Estimates, from a fitted model

# ML-estimated bulk modulus [gigapascals]; ML-estimated Vickers hardness [HV]; ML-estimated heat of formation [eV/atom]; ML-estimated Debye temperature [K]; ML-estimated volume per atom [Å³ per atom]
CoSe0.092Te0.828: 64, 423, -0.21, 241, 18.49
BaRbH3: 17.2, 133, -0.47, 218, 22.8
GaOF: 128, 875, -2.61, 527, 10.78
YbSi6: 100, 821, -0.19, 441, 18.45
Cs0.83Sc0.7Fe1.02Se2: 27.7, 237, -1.27, 185, 26.8
Rb2CrN6: 24.1, 246, -0.13, 234, 18.39
Li2Ga2Cd3Se7: 45.3, 167, -0.90, 220, 25.2
YAsS3O13: 43.0, 407, -1.87, 377, 13.54
Ni2Mo3C0.37N0.63 (P4132, cubic): 345, 1233, -0.18, 496, 12.08
RbBrS0.1O2.9: 18.7, 129, -0.81, 208, 18.33
NbVRu (Im-3m): 235, 630, -0.27, 408, 14.99
Ca6Al3Ag3Se2S10: 55, 264, -1.63, 289, 22.4
RbZnCl3: 15.6, 65, -1.84, 174, 28.2
Li3.6K0.4SeO5: 51, 303, -1.90, 475, 11.31
IF3: 13.5, 168, -1.33, 174, 17.30
CoBi2O4: 57, 299, -1.28, 235, 15.21
LiScCr4O8: 187, 1389, -2.68, 621, 10.26
Y4O5: 128, 851, -3.63, 457, 14.82
Sc2CdTe4: 48.2, 190, -1.14, 182, 30.6
Ni4Pd3: 182, 159, -0.04, 353, 12.72
V2Co2Te2O11: 60, 443, -1.67, 346, 12.89
Ta2NiF12 (P-1): 23.5, 289, -3.13, 262, 13.47
Sc4N5: 187, 1509, -1.83, 716, 11.46
MgMnNiPb2O6: 108, 613, -1.73, 324, 12.30
La2SnPd2: 73, 385, -0.93, 206, 24.3
Si(MoO4)2: 39.5, 675, -2.20, 407, 13.44
ZrSi0.9Ge0.1S: 137, 699, -1.36, 524, 17.12
BaCr2Se4: 55, 280, -1.17, 228, 23.8
CeRh2Ge2: 123, 566, -0.91, 300, 17.93
TeS: 17.0, 105, 0.00, 166, 27.7
Sn3Bi4Mo3Se16S2: 40.1, 140, -0.43, 193, 24.9
Y6SbAu9O25: 135, 829, -1.80, 340, 13.19